Estimates from a network trained on simulations for materials that may not exist (not simulated directly):

compound & symmetry & case & functional & remark & result \\
\hline
cubic CsLiCrO4 (lithium cesium chromate) & F-43m, no. 216 & - & ML-r2SCAN meta-GGA & - & electronic dielectric permittivity εel (r2SCAN meta-GGA) 2.7 \\
amorphous Si51Ta41Ti8 oxynitride with 20% N & - & - & ML-r2SCAN meta-GGA & a learned potential made the glass & estimated E_gap (incl. tail states) 2.5 eV \\
monoclinic KCuGeS3 & C2/c, no. 15 & - & ML-r2SCAN+rVV10 & - & mean linear CTE at 300 K 22 ppm/°C \\
interface between Hf5Si3 and Si (110), with segregated Be & - & - & ML-r2SCAN with HSE06 band edges & this method failed a lab check & n-SBH 0.4 eV \\
monoclinic NbVAsO6 & C2/c, no. 15 & - & ML-r2SCAN meta-GGA & without LO-TO splitting & top zone-centre optical mode 781 cm^-1 \\
orthorhombic Ho2ZnO4 (holmium zinc oxide) & Cmce, no. 64 & - & an ML model of an optimally tuned hybrid with spin-orbit coupling & 4f levels left out & estimated E_gap 4.5 eV \\
tetragonal CaSr2GaO4F & I4/mcm, no. 140 & vacant O site & ML-r2SCAN with HSE06 band edges & further charges may be stable & transition level ε(0/+1) measured from the VBM 2.9 eV \\
amorphous Y19.4Zr8.8Hf4.4Ti4O63.4 & - & - & ML-r2SCAN+rVV10 & a learned potential made the glass & formation energy -3.8 eV/atom \\
HfO2 covered by crystalline WYN2 & - & - & ML-r2SCAN meta-GGA & a learned potential made the glass; this method failed a lab check & effective work function 3.7 eV \\
BiPO4 & P21/c & - & ML-r2SCAN meta-GGA & - & shear modulus G 49 GPa \\
orthorhombic ZnInGaO4 (IGZO) & Cmcm, no. 63 & Li substitutional on Zn & ML-DD-RSH-CAM & further charges may be stable & transition level ε(-1/0) measured from the VBM 2.1 eV \\
CsLi3Zn2Ge7P12 & C2 & - & ML-r2SCAN meta-GGA & - & hole effective mass 0.7 m_e \\